# Machine-learning estimates for materials that may not exist

[ML-r2SCAN+rVV10 shifted to the HSE06 gap] Sm3TaAu12Se16 [#12]: refractive index at 589 nm = 3.58
[ML-r2SCAN+rVV10] SiBaSb2 [#122], absolute temperature 300 K: 100 × τ_4ph⁻¹/τ_total⁻¹ for heat-carrying modes = 12.7
[ML-DFT-r2SCAN] Y9Ga3Cu4Ni2 [#2]: g(EF) = 0.682 per eV per atom
[ML-DFT-r2SCAN] Hf2Ni3Zn2 [#12]: unscreened Drude plasma energy = 3.87 eV